ML-r2SCAN+rVV10 shifted to the HSE06 gap predicts that TeS₂BrF (R3̄, no. 148) has a direct absorption edge (α = 10 μm⁻¹) of 2.74 eV.
ML-r2SCAN meta-GGA predicts that Sr2Cu3AlGe4 (P21/m) has a bare Drude plasma energy of 4.33 eV.
ML-r2SCAN meta-GGA gives CaNi₂Si₄ (Immm, no. 71) a largest sphere-integrated spin magnetic moment of 0.31 μ_B.
ML-r2SCAN+rVV10 predicts that MgAg2SiSe4 (I-42m) has a net spin moment of 0.000 Bohr magnetons per atom.